tetragonal Al21In5Ir14Pd18Pt21 [I-4m2]; ML-r²SCAN; interband ε_2 at 3 eV 13.3
triclinic O12PtZn5 [P-1]; ML-r2SCAN+U+rVV10 shifted to the HSE06 gap; n_∞ 2.23
tetragonal B4EuZn4 [I41/acd]; ML-r²SCAN; color coordinate L* 76.6
tetragonal Ca4GaMg [P4/mmm]; ML-r2SCAN+rVV10; ρ 2.16 g/cm³
CNAS (Al3Ca3NbO14Si2), Li-on-Ca substitution (LiCa), at the defect's most favorable μ limit; ML-r2SCAN with HSE06 band edges (remark: further charges may be stable); defect formation energy at the valence band maximum (q = +2) 1.73 eV
hexagonal I2O9Ru2Sr5 [P63/mmc], T/K = 300; ML-r²SCAN; κ_ph with boundary scattering for 100 nm grains 1.80 W/(m·K)
orthorhombic SnY6Zn5 [Cmmm]; ML-r²SCAN; elastic stiffness constant C12 19 GPa
Ca3La2Sb4 [P-1]; ML-r²SCAN; total magnetic moment per atom 0.000 Bohr magnetons per atom